## tetragonal Sr3Ru2O7
ML-hybrid DFT (HSE06) results
predicted band gap: 0.00 eV

## ScSnO2N in Cmc2_1
ML-DFT (r2SCAN) results
electronic permittivity by r2SCAN: 4.96

## MgHgZn2Te4(001) surface in I-4
ML-DFT (r2SCAN) results
surface energy: 0.35 J/m2

## AgRaLuWO6 in F-43m
ML-DFT (r2SCAN) results
predicted band gap: 2.36 eV

## KLaO2 in I4_1/amd, neutral oxygen monovacancy, O-rich
ML-DFT (r2SCAN) results
formation energy: 6.73 eV

## Mg2CuAu8 in Immm
ML-DFT (r2SCAN) results
plasma frequency: 6.39 eV

## Cs2Sn3Se6 in C2/m
ML-r2SCAN+rVV10 results
formation energy: -0.75 eV/atom

## CsRb2YF6(10-1) surface in C2/m
ML-DFT (r2SCAN) results
surface energy: 0.25 J/m2

## LiBa2Si in P6_3/mmc
ML-DFT (PBEsol) results
resistivity at 300 K: 110 μΩ cm

## amorphous Mn86B9Al5 oxynitride with 56% N
ML-DFT (r2SCAN) results
remark: a learned potential made the glass
static dielectric constant: 15.0

## Nb3SBr7 bilayer
ML-r2SCAN+rVV10 results
remark: this method failed a lab check
work of separation: 0.248 J/m²

## monoclinic NdS2(100)/cubic Cu3VS4(110) interface
ML-r2SCAN+rVV10 with HSE06 band edges results
remark: 4f levels left out
valence offset (film less substrate): -0.48 eV

## Sr0.5Ca0.5SnO3/PbTiO3, coherently strained to (001)-oriented PrScO3
an ML model of a dielectric-dependent hybrid + SOC results
remark: this method failed a lab check
electron barrier from the first layer into the second: -0.37 eV

## CsBS2 in R-3c
ML-r2SCAN+rVV10 results
formation energy: -1.07 eV/atom

## CsLuMnSe3 in Cmcm
ML-hybrid DFT (HSE06) results
predicted band gap: 2.95 eV

## V2Be3Au in P63/mmc, (10-11) surface
ML-DFT (PBEsol) results
surface energy: 2.70 J/m2

## RhPd2 in Fd-3m, palladium–rhodium anti-site defect pair, charge: 0
ML-DFT (r2SCAN) results
energy to exchange two nearby atoms: 0.02 eV

## Tl2Zn3Pd2Pt2 in C2/m
ML-DFT (r2SCAN) results
bulk modulus: 95 GPa

## Sr2AgAu3Al4 in P-4m2
ML-DFT (r2SCAN) results
plasma frequency: 4.98 eV

## interface between Y3Hf and a-SiO2
ML-DFT (r2SCAN) results
remark: a learned potential made the glass
unrelaxed work of separation: 3.55 J/m²

## In0.4375Al0.5625As/In0.3125Ga0.6875As0.75Sb0.25 on InP(001)
ML-HSE06 + SOC results
remark: this method failed a lab check
hole barrier from the first layer into the second: -0.57 eV

## Re2SiO6 in P-31m
ML-DFT (r2SCAN) results
predicted band gap: 0.60 eV

## LiGaO2(110) surface in I-42d
ML-r2SCAN+rVV10 results
surface energy: 1.58 J/m2

## AlAs0.4375Sb0.5625/GaAs0.9375Sb0.0625 on AlP0.6875Sb0.3125(001)
ML-HSE06 + SOC results
remark: this method failed a lab check
electron barrier from the first layer into the second: -0.20 eV